{"compound": "rhombohedral BaPt2Ge", "space_group": "R-3m", "method": "ML-r2SCAN meta-GGA", "energy of formation [eV/atom]": -0.83}
{"compound": "tetragonal LaCuMg", "space_group": "P4/mmm", "method": "ML-r2SCAN meta-GGA", "estimated band gap [eV]": 0.00}
{"compound": "tetragonal ZnBeO2", "space_group": "P4_12_12", "system": "gold at an interstitial site", "method": "an ML model of the study of a defect (r²SCAN, against HSE06's band edges)", "remark": "further charges may be stable", "defect's formation energy in mid-gap, under the growth that favours it [eV]": 4.92}
{"compound": "Rh(111)/anti-CdI2-structured Nb2C(01−12) stack", "method": "ML-r²SCAN+rVV10", "remark": "this method failed a lab check", "work of separation [J/m²]": 4.51}
{"compound": "monoclinic P10H22Cl4Cu2N2", "space_group": "P2_1/c", "method": "ML-r²SCAN+rVV10", "mean electron mass [m_e]": 1.59}
{"compound": "monoclinic Fe8Ni5Bi3Pd26", "space_group": "C2/m", "method": "ML-r2SCAN meta-GGA", "estimated band gap [eV]": 0.00}
{"compound": "Ra3Tb4O9", "space_group": "R32", "system": "(01-12) surface", "method": "ML-r2SCAN meta-GGA", "remark": "4f levels left out", "ionization energy [eV]": 3.96}
{"compound": "triclinic Lu4Ta11ReO36", "space_group": "P1", "method": "ML-HSE06 hybrid DFT", "estimated band gap [eV]": 2.05}
{"compound": "La0.5Bi0.5ScO3/CaSnO3 on SrTiO3(001)", "method": "an ML model of a dielectric-dependent hybrid+SOC", "remark": "this method failed a lab check", "hole barrier from the first layer into the second [eV]": 1.76}
{"compound": "tetragonal BaCaHf7O16", "space_group": "P4mm", "method": "ML-r2SCAN meta-GGA", "bulk modulus [GPa]": 192}
{"compound": "Y2Mn2CrRhO10", "space_group": "Pbam", "method": "ML-r2SCAN meta-GGA", "energy of formation [eV/atom]": -2.54}
{"compound": "monoclinic BaSnAsRhS6", "space_group": "C2/m", "method": "ML-HSE06 hybrid DFT", "estimated band gap [eV]": 1.60}
{"compound": "monoclinic K2SiTe3O12", "space_group": "C2/m", "method": "ML-r2SCAN meta-GGA", "energy of formation [eV/atom]": -1.58}
{"compound": "Fm-3m NdS(100) on Fm-3m Rb2Se(111)", "method": "ML-r²SCAN+rVV10 with HSE06 band edges", "remark": "this method failed a lab check; 4f levels left out", "electron barrier [eV]": -0.04}
{"compound": "CdGa4As4Se", "space_group": "R3m", "method": "ML-r2SCAN meta-GGA", "electronic permittivity": 10.8}
{"compound": "TiAl(101)/ζ-Fe2N-structured Mo2C(111) stack", "method": "ML-r²SCAN+rVV10", "remark": "this method failed a lab check", "work of separation [J/m²]": 3.76}